# Properties predicted by machine learning for possibly hypothetical materials

| Crystal | Symmetry | Functional | Remark | Predicted band gap [eV] |
|---|---|---|---|---|
| LuAM | P3, trigonal | ML-HSE06 | - | 5.58 |
| C₁₅H₁₂Ag₂Pb₄O₆S | P1̄, triclinic | ML-HSE06 | - | 3.41 |
| actinium(III) sulfide | Fddd, orthorhombic | ML-HSE06 | - | 3.18 |
| Y₃₅ScMo₆O₇₂ | P1, triclinic | ML-HSE06 | - | 3.63 |
| SrCaMgAsP₂ | P2₁, monoclinic | ML-HSE06 | - | 1.04 |
| Mn₃Cr₃Se₈ | R3̄m, rhombohedral | ML-HSE06 | - | 0.00 |
| lanthanum orthoniobate | Cmmm, orthorhombic | ML-HSE06 | - | 3.77 |
| Cs2PtTeS | Imm2 | ML-HSE06 | - | 1.97 |
| ordered Mg₀.₅Zn₀.₅Co₂S₄ | F4̄3m, cubic | ML-HSE06 | - | 2.08 |
| BaCaAg2Sb2 | P-3m1 | ML-HSE06 | - | 0.27 |
| RbCaRuH₆ | Pa3̄, cubic | ML-HSE06 | - | 2.43 |
| ZrTeSe₄ | C2/m, monoclinic | ML-HSE06 | - | 0.89 |
| BaIr₂O₄ | Pnma, orthorhombic | ML-GW (G0W0@r2SCAN) | - | 2.13 |
| scandium(III) chloride | P3̄c1, trigonal | ML-HSE06 | - | 5.07 |
| InTi₃O₈ | P1, triclinic | ML-HSE06 | - | 2.25 |
| MgGa3SnP5 | C2221 | ML-HSE06 | - | 2.09 |
| Cu₅Co₁₃O₂₄ | C2, monoclinic | ML-HSE06 | - | 2.48 |
| BiMgSeF₃ | P3m1, trigonal | ML-HSE06 | - | 2.52 |
| CdIn2SnP4 | I-42m | ML-HSE06+D3 | - | 1.36 |
| Sb3S4 | P4/mmm | ML-HSE06 | - | 0.00 |
| BiGa₄Sb₅ | Cmc2₁, orthorhombic | ML-HSE06 | - | 0.29 |
| Rb₂SnCrO₆ | Fm3̄m, cubic | ML-HSE06 | - | 1.39 |
| MnZrN2 | R-3m | ML-evGW0 | - | 1.63 |
| BiSc₂O₅ | Immm, orthorhombic | ML-HSE06 | - | 0.00 |
| Tb₅Si₃O₁₃ | P6₃/m, hexagonal | ML-HSE06 | 4f levels left out | 0.07 |
| NiAg₆Te₂Se₅ | P4̄2m, tetragonal | ML-HSE06 | - | 0.00 |
| ordered Ra₂LaTa₀.₈₇₅Nb₀.₁₂₅O₆ | Fm3̄m, cubic | ML-PBE0 | - | 5.44 |
| YTeO₄F | C2/m, monoclinic | ML-HSE06 | - | 4.91 |
| C₅H₉N₂O₈Y | C222₁, orthorhombic | ML-HSE06 | - | 6.45 |
| RbNa₂YBr₂Cl₄ | I222, orthorhombic | ML-HSE06 | - | 5.97 |
| RbCr₃S₅ | P3̄m1, trigonal | ML-GW (G0W0@r2SCAN) | - | 2.04 |
| Na2PbP2O7 | P-1 | ML-HSE06 | - | 5.76 |